Surrogate-model predictions

Compound; Theory; Remark; W_sep [J/m²]
cubic Li2S(110) on top of orthorhombic InS(100); estimated r2SCAN+rVV10; -; 0.78
rhombohedral RbLaO2(10-14) on top of orthorhombic Ag2BaSnSe4(001); estimated r2SCAN+rVV10; -; 0.47
tetragonal Ba2HfS4(001) on top of cubic K2PtCl6(111); estimated r2SCAN+rVV10; -; 0.38
rhombohedral NiS(10-11) on top of monoclinic LaNbO4(010); estimated r2SCAN+rVV10; this method failed a lab check: work of separation; 0.42